Fm-3m MgS (100) deposited on P-4m2 AlInAs2 (112) [zincblende (110)]
functional: ML-r2SCAN+rVV10 with HSE06 band edges
VBO (MgS − AlInAs2): -1.72 eV

As1 Fe2 Mn1 Te4 [I-4]
functional: ML-hybrid DFT (HSE06)
predicted electronic band gap: 0.37 eV

amorphous Ga10Sb23Se67
functional: ML-r2SCAN+rVV10
remark: a learned potential made the glass
mass density (ρ): 4.98 g/cm³

amorphous 65.4PbO·28.2Nb2O5·6.4SiO2
functional: ML-r2SCAN with HSE06's shift
remark: a learned potential made the glass; this method failed a lab check
predicted optical band gap E_g from the Tauc plot: 3.77 eV

Cu3 O5 Zr1 [Pma2]
functional: ML-r2SCAN0
remark: without LO-TO splitting
top zone-centre optical mode: 720 1/cm

As8 Au1 Pd40 Sn7 [P312]
functional: ML-PBEsol + spin-orbit coupling
bulk resistivity at room temperature: 43.6 uOhm cm

Ni3Sn4 on Si (110), with Ga segregated at the interface
functional: ML-r2SCAN with HSE06 band edges
remark: this method failed a lab check
n-SBH: 0.62 eV

Ce1 La1 Se4 Tl2 [P2/m]
functional: ML-hybrid DFT (HSE06)
predicted electronic band gap: 2.53 eV

N3 Sc1 Zn3 [P-31m]
functional: ML-DFT (r2SCAN)
enthalpy of formation: -0.56 eV/atom

Bi4 Ca1 Fr4 Sr3 [Pm]
functional: ML-DD-r2SCANH with spin-orbit coupling
predicted electronic band gap: 1.17 eV

Ag1 Sb2 Ti6 [P-62m], (11-21) surface plane
functional: ML-DFT (r2SCAN)
surface energy: 1.53 J/m^2

SbAsO3 [P21/c], interstitial Li
functional: ML-DD-RSH-CAM
remark: further charges may be stable
charge-state transition level (+/0) referenced to the VBM: 4.26 eV

I-42d MgGeP2 (100) deposited on Pnma SrCO3 (001)
functional: ML-r2SCAN+rVV10 with HSE06 band edges
VBO (MgGeP2 − SrCO3): 2.97 eV

K1 Nd1 O8 S2 [C2/m]
functional: ML-DFT (r2SCAN)
shear modulus: 22.5 GPa

Ag2 Hf1 O3 [Immm], hafnium on the silver site, at the chemical potential limit most favorable to the defect
functional: ML-r2SCAN with HSE06 band edges
remark: further charges may be stable
ΔH_f (E_F = E_VBM + E_g/2): 3.19 eV

Hg1 Se4 Zn3 [Pmn21], lithium-on-zinc substitution
functional: an ML model of the study of a defect (r2SCAN+rVV10, against HSE06's band edges)
remark: further charges may be stable
energy of formation of the defect with the Fermi energy at the gap centre, in the growth limit that favours it: 0.07 eV

Na2TlNbS4 [Fmm2], S vacancy, in the growth that favours it most
functional: ML-r2SCAN with HSE06 band edges
remark: further charges may be stable
ΔH_f (E_F = E_VBM + E_g/2): 2.03 eV

LiCdN [R3m]
functional: ML-DFT (r2SCAN)
predicted electronic band gap: 0.00 eV

F-43m CdTe (100) deposited on I-42d CdSnAs2 (110)
functional: ML-r2SCAN+rVV10 with HSE06 band edges
VBO (CdTe − CdSnAs2): -0.26 eV

Co1 P1 Ru1 Si1 [Pmc21]
functional: ML-DFT (r2SCAN)
bulk modulus K: 218 GPa

Mg4 Pd2 Rh1 Zn1 [P2/c], (010) surface plane
functional: ML-DFT (r2SCAN)
surface energy: 1.18 J/m^2

ZrN (100)–1L-Bi2Se3 interface
functional: ML-r2SCAN+rVV10 with HSE06 band edges
remark: this method failed a lab check
n-SBH: -0.89 eV

Rh (111) deposited on ZnWO4 (010) (wolframite structure)
functional: ML-r2SCAN+rVV10 with HSE06 band edges
n-SBH: 0.81 eV

Cs1 O4 P1 Sr1 [P21/m]
functional: ML-PBE0
predicted electronic band gap: 7.11 eV